ML-r²SCAN+rVV10 gives Rb<sub>2</sub>BaZn<sub>2</sub>S<sub>4</sub> in C2/m a hole mass of 1.33 m_e. ML-r²SCAN+rVV10 gives rhombohedral AuRb3Te2 in #167 a hole mass of 5.1 m_e.